Compound; Symmetry; System; Theory; Activation barrier for hopping [eV]
SnTi2O6; C2/c; Sn migration by the interstitial mechanism, charge: 2, path: the easiest; ML-r2SCAN on a learned potential's paths; 1.55
tetragonal BeCdTe2; P-4m2; cadmium vacancy migration, ion charge: 2, path: the easiest; ML-r2SCAN+rVV10 on a learned potential's paths; 0.80
cubic In3GaAs4; P-43m; indium vacancy migration, ion charge: 3, path: the easiest; ML-r2SCAN+rVV10 on a learned potential's paths; 1.61
orthorhombic Ca2Cu3O5; Cmmm; O_{i} migration, ion charge: -2, path: the easiest; ML-r2SCAN on a learned potential's paths; 1.32
tetragonal ZnCoSe2; P-4m2; Se_{i} migration, path: the easiest; ML-r2SCAN+rVV10 on a learned potential's paths; 0.39
monoclinic Hf9In10Si6O45; P21; indium vacancy migration, ion charge: 3, path: the easiest; ML-r2SCAN on a learned potential's paths; 2.24
hexagonal tungsten diboride; P6/mmm; B_{i} migration, path: the easiest; ML-r2SCAN on a learned potential's paths; 0.93
monoclinic NiCu6Sn; P21/m; copper vacancy migration, path: the easiest; ML-r2SCAN on a learned potential's paths; 0.60
cubic K2Pb2O3; I213; potassium vacancy migration, ion charge: 2, path: the easiest; ML-HSE06 on a learned potential's paths; 0.57
tetragonal strontium tungstate; I41/a; strontium vacancy migration, ion charge: 2, path: the easiest; ML-HSE06 on a learned potential's paths; 1.76
tetragonal SnGeO4; I-4m2; Sn_{i} migration, ion charge: 4, path: the easiest; ML-r2SCAN on a learned potential's paths; 1.10
hexagonal LiTlZnS2; P63/m; S_{i} migration, path: the easiest; ML-HSE06 on a learned potential's paths; 0.59